Please note that all values here are machine-learned estimates of the indicated method's results, not actual calculations or measurements. Some random noise has been added.

Checked the ML-r²SCAN segregation energy per dopant atom for the Ti5Si3 (Mn5Si3 type)/SiGe(001) heterointerface hosting an interstitial boron atom (remark: an idealized interface) and got about -4.81 eV.
Our ML-r²SCAN estimate of the segregation energy (minimum dopant energy over interface sites minus its energy within the semiconductor) for gallium at a site normally held by Si sitting between the Nb film and the Si(110) surface (remark: an idealized interface) is -1.1 eV.
ML-r²SCAN predicts the interfacial segregation energy (energy at the preferred interface site, taking the semiconductor interior as zero) for substitutional antimony at the boundary between Si(110) and a film of ZrB12 (relaxed from COD 8100741) (remark: an idealized interface) to be -0.38 eV.
In the ML-r²SCAN description of the Ta (bcc)/Ge(111) interface with an interstitial ruthenium atom (remark: an idealized interface), the interfacial segregation energy (energy at the preferred interface site, taking the semiconductor interior as zero) is about -2.62 eV.
Applied to an interface between Mo3P and Si(111) containing the Cl_i defect (remark: an idealized interface), ML-r²SCAN gives the segregation energy (negative when the best interface site is more stable than a site inside the semiconductor) as -1.7 eV.
ML-r²SCAN predicts the dopant segregation energy (positive if the dopant prefers the semiconductor interior to every interface site) for the Ir/Si(110) heterointerface hosting interstitial chromium (remark: an idealized interface) to be -2.2 eV.
With the ML-r²SCAN functional, the interface segregation energy for magnesium substituting for Si at the Pb/Si(001) interface (remark: an idealized interface) works out to -2.0 eV.
The interfacial segregation energy (energy at the preferred interface site, taking the semiconductor interior as zero) obtained with ML-r²SCAN for phosphorus at a site normally held by Si where TaPt2 (relaxed from COD 1523693) meets Si(001) (remark: an idealized interface) is -0.8 eV.
Question: For the Se_Si substitutional defect sitting between the Mo film and the Si(110) surface (remark: an idealized interface), what is the minimum segregation energy (interface minus semiconductor interior, at the most favourable site) in ML-r²SCAN? Answer: -2.54 eV.
Applied to the TaPt2/Si(001) heterointerface hosting substitutional aluminum on the Si site (remark: an idealized interface), ML-r²SCAN gives the interface segregation energy as -1.7 eV.
Question: For interstitial vanadium located at the Si(001)/amorphous SiN0.52O1.22 boundary (remark: an idealized interface; a learned potential made the glass), what is the interface segregation energy in ML-r²SCAN? Answer: -0.4 eV.
ML-r²SCAN predicts the interfacial segregation energy (energy at the preferred interface site, taking the semiconductor interior as zero) for one tellurium atom in place of a host Si atom sitting between the HfB2 film and the Si(001) surface (remark: an idealized interface) to be -2.04 eV.
Question: For bismuth on a host lattice site where ScGa meets SiGe(110) (remark: an idealized interface), what is the segregation energy (negative when the best interface site is more stable than a site inside the semiconductor) in ML-r²SCAN? Answer: -1.3 eV.
Density functional theory with ML-r²SCAN puts the best-site segregation energy for substitutional tin at the interface between Ni2B (relaxed from COD 1511265) and Si(001) (remark: an idealized interface) at -0.1 eV.
We report the ML-r²SCAN interfacial dopant segregation energy for an extra chromium atom between lattice sites at the junction of TiRu and Si(001) (remark: an idealized interface) as -2.3 eV.
The predicted segregation energy per atom (most stable interface position minus a position inside the semiconductor) for interstitial nickel at the plane of contact between NiGe and Ge(111) (remark: an idealized interface), using ML-r²SCAN, is about -1.5 eV.
For substitutional aluminum at the interface of V5Si3 on SiGe(110) (remark: an idealized interface), the ML-r²SCAN segregation energy (final minus initial energy as the dopant leaves the semiconductor interior for the best interface site) is about -1.0 eV.
